Estimates, from a fitted model

Columns: ML-estimated Debye temperature Θ_D [kelvin]; ML-estimated total thermal conductivity [W/(m K)]; ML-estimated formation enthalpy [eV atom⁻¹]; ML-estimated highest zone-center phonon frequency [cm⁻¹]
ZnPt3N (#221): 216 14.7 -0.12 492
Mn3PZn: 399 5.3 -0.37 421
DyGe3Os3Pd2P2: 290 6.3 -0.53 408
YAgAs2: 280 17.6 -0.82 205
NaNd3GeSe7 (#173): 229 0.76 -1.64 278
Zr5Al2Sb6: 335 12.4 -0.77 292
OPt2Sn4: 192 10.4 -0.70 314
Li2LaAs2: 330 3.49 -1.12 342
MgHfFeAs2: 294 2.64 -0.68 294
Te0.8S0.2 (#229): 151 1.16 0.01 254
LaCoAsS: 318 5.2 -1.36 309
BaCd2AsP3: 242 0.98 -0.53 367
PS8TlV4: 311 1.61 -0.93 524
ZrNbPN3: 600 7.2 -1.19 768
CoCuSi: 453 23.6 -0.28 422
SnCo3As: 287 7.7 -0.19 310
Sc6ReRh12: 339 16.4 -0.69 299
GdMoSi4: 467 9.6 -0.52 429
NbV2ZnSb2: 335 3.99 -0.28 306
NaCu3Re4O12: 447 3.97 -1.47 749
HfGeIr: 288 6.5 -0.92 257
Tb5Pd6Ge6: 289 10.0 -0.99 226
Sc5SiS5: 464 14.8 -1.95 377
BaSi5: 404 7.8 -0.23 444
Si1.9Mo5P1.1: 443 14.6 -0.42 482
Cu0.73Sr0.27O: 344 5.6 -1.39 591
K2Cr3Ge3: 255 4.02 -0.11 317
Nb0.414Cr0.0588Co1.998Mo0.5292: 454 15.8 -0.10 316
SmO4Ag (F-43m): 346 4.01 -1.59 744
Ho3Ru4Sn4: 262 6.5 -0.56 246
LuZr4P2: 332 12.1 -1.13 356
Al0.15Ti0.85: 443 12.1 -0.15 306